- monolayer phosphorene on Cd(0001): ML-r2SCAN+rVV10 with HSE06 band edges (remark: this method failed a lab check) electron barrier 0.28 eV
- monolayer MoSi2N4 on Al(100): ML-r2SCAN+rVV10 with HSE06 band edges (remark: this method failed a lab check) electron barrier 0.65 eV
- phosphorene monolayer on a Pd(100) electrode: ML-r2SCAN+rVV10 with HSE06 band edges (remark: this method failed a lab check) electron barrier 0.48 eV
- BiOBr monolayer on a PtTe electrode: ML-r2SCAN+rVV10 with HSE06 band edges (remark: this method failed a lab check) electron barrier -0.04 eV